Estimates, from a fitted model

BiP₃Se₉ (ML-estimated direct gap: 1.7 electronvolts)